{"formula": "VCr3MnSn", "sg": "P3m1", "xc": "ML-DFT-r2SCAN", "bandgap calculated with spin–orbit coupling (SOC) [eV]": 0.0}
{"formula": "Hf3Rh5 on AlGaN2(10-10)", "xc": "ML-r²SCAN with HSE06 band edges", "remark": "this method failed a lab check", "barrier height Φ_Bp [eV]": 2.4}